Machine-learning estimates for possibly hypothetical materials (not calculations)

the (001) Mg2O13Sb2Sn3 surface (C2/m) was studied in ML-r²SCAN, where its ionization energy equals 7.39 eV.
Within ML-r2SCAN+rVV10 with HSE06 band edges, a Cl atom occupying a Te lattice site in GeTe6Ti (C2/m) (in the growth that favours it most) (remark: further charges may be stable) is found to have a formation energy for E_F in the middle of the band gap of 0.62 eV.
zirconium tungstate (C2/c) was studied in ML-r2SCAN+rVV10, where its incompressibility equals 98 GPa.
Br5Cs3Mn (I4/mcm) was studied in ML-r2SCAN+U+rVV10, where its effective mass of holes equals 5.2 m_e.
AlScTe4Zn (I-4) (at 300 K) was studied in ML-r2SCAN+rVV10, where its κ_lat without phonon-isotope scattering equals 2.24 W/(m·K).
A neutral Pt vacancy in Be4Pd3Pt (P4/mmm) (Pt-rich) was studied in ML-r²SCAN, where its ΔE_f equals 2.73 eV.
La6Zn23 (Fm-3m) was studied in ML-r²SCAN, where its shear modulus G equals 38.2 GPa.
Within ML-HSE06+SOC, the CdSSe (93.75% Se)/ZnTe heterojunction grown on Hg0.0625Cd0.9375Te(001) (remark: this method failed a lab check) is found to have a CBO (second layer − the first layer) of 1.07 eV.
Cu12HoNp2Se12 (P23) was studied in ML-r²SCAN, where its electron band mass equals 9.0 m_e.
Co alloyed with Br (T = 800 K) was studied in ML-r²SCAN, where its GB segregation free energy equals -1.19 eV.
Within ML-r²SCAN, Zr4Zn3Si8Pt3Rh2 (P2/m) is found to have a bare plasma frequency ω_pl of 2.90 eV.
Within ML-r²SCAN, C3Eu2Ge3Ni3Rh3 (Amm2) is found to have a shear modulus G of 72 GPa.